Estimated by a model fitted to DFT

ferroelectric orthorhombic hafnium oxide, (F_{O} + Mn_{Hf}) complex | ML-predicted hybrid DFT (HSE06) | binding energy (positive if they attract) (Fermi level at the conduction band's bottom) 0.36 eV
beta-silicon carbide, (As_{C} + v_{C}) complex | estimated hybrid DFT (HSE06) | binding energy (positive if they attract) (Fermi level at the valence band's top) -0.25 eV
α-alumina, (Ca_{Al} + Fᵢ) complex | ML-predicted hybrid DFT (HSE06) | binding energy (positive if they attract) (between neutral defects) 1.33 eV
gallium nitride, (Y_{Ga} + Mnᵢ) complex | ML-hybrid DFT (HSE06) | binding energy (positive if they attract) (Y_Ga(0) + Mn_i(+2) → Y_Ga–Mn_i(+2)) 0.23 eV
silicon, (Bi_{Si} + Pd_{Si}) complex | estimated hybrid DFT (HSE06) | binding energy (positive if they attract) (Fermi level at the conduction band's bottom) 0.79 eV